Provenance: each value below was estimated by a machine-learned model emulating the named method, and none was calculated or measured. Some random noise has been added.

In the surrogate HSE06 hybrid DFT description of the (Hᵢ–Bi_N) defect complex in zinc-blende BN, the association energy (positive means attraction) for neutral pair from neutral constituents is -0.63 eV.
Surrogate HSE06 hybrid DFT association energy (neutral defects, positive = bound) for the chromium–manganese complex (Cr(Si)–Mnᵢ) in zirconium silicate (ZrSiO₄) (I4₁/amd): 4.48 eV.
Next is the V_O–Sn_Ti pair in anatase titania, where surrogate HSE06 hybrid DFT puts the complex binding energy (> 0 is attractive) for neutral pair from neutral constituents at 0.2 eV.
With the surrogate r2SCAN meta-GGA functional, the segregation energy (energy change on moving the dopant from inside the semiconductor to its most stable interface site) for niobium at an interstitial site at the interface of Si(100) with an overlayer of BaGe₆ (remark: an idealized interface) works out to -1.8 eV.
Property: binding energy E$_b$ for neutral pair from neutral constituents (positive if bound); system: Ca on Ge's site next to Mg on Ge's site in diamond-cubic Ge (Fd-3m); surrogate HSE06 hybrid DFT value: 1.6 eV.
The entry for ZrO₂(111) (baddeleyite type) covered first with 8.1 atoms of magnesium per square nanometre and then with AgMg(110) (remark: not checked against measurements) records the surrogate r2SCAN meta-GGA relaxed work of adhesion as 0.98 J/m2.
